ML-r²SCAN predicts that Er2Cu11Zn6 in R-3m, #166 has a bulk modulus K of 121 GPa.
ML-r²SCAN predicts that a LaRu2 contact on β-Ga2O3(001) has a specific interfacial energy of -2.62 J/m².
ML-r²SCAN gives amorphous Al89Si11 oxynitride with 90% N (remark: a learned potential made the glass) a static k value of 10.3.
ML-r2SCAN+rVV10 gives melt-quenched amorphous Cu52Fe3Si45 (at.%, mass density 2.506 g cm⁻³) (remark: a learned potential made the glass) a Young's modulus of 130 GPa.